These calculated values have been blurred a little, so none is exact.

Q: What is the approximate r²SCAN+rVV10 with HSE06 band edges CBO (LaP relative to HfS₃) for the cubic LaP(100)/monoclinic HfS₃(001) interface? A: -0.4 eV.
Entry for the N-Pt pair (N_Si–Pt_Si) in c-Si: approximate HSE06 metastable (+/0) level's depth below the conduction band minimum = 0.6 eV.
Question: For RhSr on amorphous ZrO2 (remark: a learned potential made the glass), what is the unrelaxed W_sep in approximate r2SCAN? Answer: 2.25 J m⁻².
The table lists the approximate HSE06 + spin-orbit coupling CBO (In₀.₃₇₅Al₀.₆₂₅As relative to MgSe₀.₈₇₅Te₀.₁₂₅) for a MgSe₀.₈₇₅Te₀.₁₂₅/In₀.₃₇₅Al₀.₆₂₅As heterostructure on InP(110) (remark: this method failed a lab check: barrier for electrons) as about -0.40 eV.
[approximate r²SCAN+rVV10 with HSE06 band edges] The CBO (BiOBr relative to Bi₂Te₃) for a BiOBr/Bi₂Te₃ heterobilayer is 0.12 eV.
